Output of a DFT surrogate.

According to ML-r2SCAN with hybrid band edges, the Nb0.7Er0.3O2.2/4H-SiC heterojunction (remark: a learned potential made the glass; this method failed a lab check; 4f levels left out) has a ΔE_c (Nb0.7Er0.3O2.2 relative to 4H-SiC) of -0.3 eV.

According to ML-r2SCAN with hybrid band edges, the Ti0.8Zn0.2O1.8/GaAs heterojunction (remark: a learned potential made the glass; this method failed a lab check) has a ΔE_c (Ti0.8Zn0.2O1.8 relative to GaAs) of 0.8 eV.

According to ML-r2SCAN with hybrid band edges, the Al0.6P0.4O1.9/GaSb heterojunction (remark: a learned potential made the glass; this method failed a lab check) has a ΔE_c (Al0.6P0.4O1.9 relative to GaSb) of 3.6 eV.

According to ML-r2SCAN with hybrid band edges, the Sc0.9B0.1O1.5/Si heterojunction (remark: a learned potential made the glass; this method failed a lab check) has a ΔE_c (Sc0.9B0.1O1.5 relative to Si) of 1.7 eV.

At the ML-r2SCAN with hybrid band edges level, the Ta0.9Mg0.1O2.35/GaN heterojunction (remark: a learned potential made the glass; this method failed a lab check) shows a ΔE_c (Ta0.9Mg0.1O2.35 relative to GaN) of 1.3 eV.

According to ML-r2SCAN with hybrid band edges, the Mg0.7Ti0.3O0.95N0.24/InAlAs2 heterojunction (remark: a learned potential made the glass; this method failed a lab check) has a ΔE_c (Mg0.7Ti0.3O0.95N0.24 relative to InAlAs2) of 1.3 eV.

According to ML-r2SCAN with hybrid band edges, the Ta0.8Ti0.2O2.4/1L WS2 heterojunction (remark: a learned potential made the glass; this method failed a lab check) has a ΔE_c (Ta0.8Ti0.2O2.4 relative to WS2) of 0.5 eV.

At the ML-r2SCAN with hybrid band edges level, the Sc0.9Mg0.1O1.45/Ga2AsSb heterojunction (remark: a learned potential made the glass; this method failed a lab check) shows a ΔE_c (Sc0.9Mg0.1O1.45 relative to Ga2AsSb) of 2.5 eV.